Learned estimates of DFT results for possibly hypothetical materials (not first-principles results)

According to ML-r2SCAN, the interface between HfRh$_3$ and 6H-SiC (000-1) has a specific interface energy γ$_i$ of 0.90 J/m^2.
At the ML-HSE06 level, Cs3Y2Br9 (P63/mmc) shows an estimated band gap of 4.89 eV.
According to ML-r2SCAN+rVV10, Na$_5$AsSe$_4$F$_2$ (Amm2, #38) has a conduction-band effective mass of 0.58 m_0.
According to ML-r2SCAN, AgTaO$_3$ (P-4n2, #118) has an electronic dielectric permittivity ε$_{el}$ (r2SCAN meta-GGA) of 5.67.
At the ML-r2SCAN+rVV10 level, Pt(001) on Zr-ended CaZrO3(010) (orthorhombic perovskite structure) (remark: this method failed a lab check) shows an ideal work of separation of 1.67 J/m^2.
At the ML-HSE06+SOC level, the CdSe$_{0.75}$Te$_{0.25}$–Hg$_{0.3125}$Mg$_{0.6875}$Se$_{0.1875}$Te$_{0.8125}$ heterointerface, pseudomorphic on InP(110) (remark: this method failed a lab check) shows a conduction band step from CdSe$_{0.75}$Te$_{0.25}$ to Hg$_{0.3125}$Mg$_{0.6875}$Se$_{0.1875}$Te$_{0.8125}$ of 0.50 eV.
According to ML-HSE06, Zn$_2$TbScO$_5$ (R3m, #160) (remark: 4f levels left out) has an estimated band gap of 4.19 eV.
According to ML-r2SCAN+rVV10, InFeSnTe2S3 (Cm) (at 300 K) has a lattice contribution to thermal conductivity in the isotopically pure limit of 2.46 W/mK.
According to ML-r2SCAN, the interface between CuAl$_2$ and Ge (111) has a specific interface energy γ$_i$ of 0.79 J/m^2.
According to ML-r2SCAN+rVV10 with HSE06 band edges, 4H SiC (0001)A on top of AgCl (100) (Fm-3m) has a valence band step from AgCl to SiC of 0.23 eV.
At the ML-r2SCAN with HSE06's shift level, amorphous Al69Hf31 oxide (remark: a learned potential made the glass; this method failed a lab check) shows an estimated Tauc gap of 5.88 eV.
At the ML-r2SCAN+D4 level, the (101) surface plane of Gd$_2$H$_9$C$_4$I$_5$ (P-1, #2) shows a valence band maximum below the vacuum level of 6.10 eV.
According to ML-HSE06+SOC, Zn0.9375Mg0.0625S0.1875Se0.8125/GaAs0.5P0.5 on GaAs0.625Sb0.375(001) (remark: this method failed a lab check) has a conduction band step from Zn$_{0.9375}$Mg$_{0.0625}$S$_{0.1875}$Se$_{0.8125}$ to GaAs$_{0.5}$P$_{0.5}$ of -0.01 eV.
At the ML-r2SCAN level, a dilute Zr dopant in Mn (Im-3m, #229) shows an enthalpy of dissolution of the solute from its elemental form of 0.33 eV.
At the ML-r2SCAN+U level, TiOTe (P213) shows an optical dielectric constant of 16.8.
At the ML model of the study of adsorption in HSE06 (starting from r2SCAN's structures) level, the (100) surface plane of NdAlO$_3$ (C2/m, #12) shows an adsorption energy E$_{ads}$ of CO calculated with the HSE06 hybrid functional of -0.09 eV.